Throughout this document, values are a machine-learned model's estimates of what the named functional would produce, not calculations or measurements. Some random noise has been added.

Result for a layer of K (110) on a substrate of Ta-terminated tungsten carbide-type TaN (0001) with 5.0e14 titanium atoms per square centimetre sandwiched between them (remark: not checked against measurements), ML-predicted DFT (r2SCAN) level, relaxed separation energy per unit area: about 0.7 J/m^2.
The short answer is that the ML-predicted hybrid DFT (HSE06) complex binding energy (neutral defects, isolated defects minus complex) for Ba_Si-Sc_Ge in zinc-blende SiGe (ordered arrangement of the alloy atoms) is 2.8 eV.
Note on one ruthenium atom in an interstitial position at an interface site in the Ga/Si (111) stack (remark: an idealized interface): segregation energy (dopant energy at the best interface site minus that inside the semiconductor) with ML-predicted DFT (r2SCAN) is -1.8 eV.
Within the ML-predicted DFT (r2SCAN) approximation, the segregation energy for the B_Si substitutional defect located at the Si (100)/Lu$_{5}$Si$_{3}$ boundary (remark: an idealized interface) takes the value -1.4 eV.
The pair binding energy (neutral defects, positive means attraction) that ML-predicted hybrid DFT (HSE06) assigns to Ru on Sn's site next to interstitial Ru in rutile SnO2 (P42/mnm) is 2.5 eV.
For the relaxed interfacial work of separation for a layer of Cu (111) on a substrate of LaGaO$_{3}$ (100) with magnesium at a dose of 4.7e14 cm^-2 sandwiched between them (remark: this method failed a lab check: a work of adhesion's change between two substrates), the ML-predicted r²SCAN+rVV10 value is 1.5 J/m^2.
Using ML-predicted hybrid DFT (HSE06), we find that the incremental binding energy (separate cluster and interstitial minus the combined complex, all neutral) for an interstitial copper atom held at a vacant site bordered by two As in substitutional positions in Si (silicon) is 3.7 eV.
Applied to a layer of Au (001) on a substrate of B-terminated NbB$_{2}$ (0001) with 9.0e14 oxygen atoms per square centimetre sandwiched between them (remark: not checked against measurements), ML-predicted DFT (r2SCAN) gives the film-substrate work of separation (including relaxation, with the impurity remaining on the surface where it is more stable) as about 0.3 J/m^2.
For the Feᵢ–Ptᵢ complex in zinc-blende Si₀.₅Ge₀.₅ (F-43m, chemically ordered alloy), we find the ML-predicted hybrid DFT (HSE06) binding energy (positive if they attract) (between neutral defects) to be 1.32 eV.
Result for a complex of a Cl dopant on an O site and the Pt interstitial in sinoite (disilicon dinitride oxide), ML-predicted hybrid DFT (HSE06) level, binding energy (energy cost of separating the pair) for neutral pair from neutral constituents: about 1.4 eV.
The association energy (positive if bound) for neutral pair from neutral constituents obtained with ML-predicted hybrid DFT (HSE06) for Br on O's site next to Si on O's site in α-Al2O3 (R-3c) is 4.6 eV.
With exchange and correlation described by ML-predicted r²SCAN+rVV10, the work of separation (relaxed, with the impurity staying on whichever surface gives the lower energy) for HfSi$_{2}$ (101) coated with Al (111), with hydrogen at a dose of 1.2e15 cm^-2 at the boundary (remark: this method has passed no lab check, and failed one on pairs that react) is about 1.35 J/m^2.
